Estimates from a network trained on simulations for real and hypothetical materials (not simulated directly).

| Crystal | Space group | Case | Theory | Isotopically pure lattice thermal conductivity [W/(m K)] |
|---|---|---|---|---|
| K7ScAl3Ga3Te14 | #111 | at a temperature of 300 K | ML-r2SCAN+rVV10 | 0.8 |
| Ca6Co(PN2)2N3 | P21212 | at 300 K | ML-r²SCAN | 4 |